Surrogate-model predictions for possibly hypothetical materials:

| Crystal | Method | Remark | Formation energy [eV/atom] |
|---|---|---|---|
| amorphous Ge18Se61S21 | ML-r²SCAN+rVV10 | a learned potential made the glass | -0.08 |
| amorphous Si40C30N23Zr7 oxide | ML-r²SCAN+rVV10 | a learned potential made the glass | -2.44 |
| a-Te20Si45Se35 | ML-r²SCAN+rVV10 | a learned potential made the glass | -0.15 |
| a-Ge18Se38Te36S8 | ML-r²SCAN+rVV10 | a learned potential made the glass | -0.06 |
| amorphous 75B2O3-13P2O5-12Na2O (mol%) | ML-r²SCAN+rVV10 | a learned potential made the glass | -2.49 |
| a-Y61O21Hf18 (ρ = 2.152 g/cm³) | ML-r²SCAN+rVV10 | a learned potential made the glass | -1.12 |
| a-Al0.56Si0.44O0.738N0.655 | ML-r²SCAN+rVV10 | a learned potential made the glass | -2.15 |
| amorphous 50MgO-28SiO2-13.4La2O3-8.5B2O3 (mol%) | ML-r²SCAN+rVV10 | a learned potential made the glass | -3.14 |